Estimates for ideal, clean interfaces

Immm V₃B₄(001) on an Ibam Na₃AgO₂(110) substrate | ML-r2SCAN+rVV10 (remark: this method failed a lab check: work of separation) | work of separation 1.7 J/m²
Cmc2₁ K₂S₃(010) on a P2₁/m TiS₃(001) substrate | ML-r2SCAN+rVV10 | work of separation 0.4 J/m²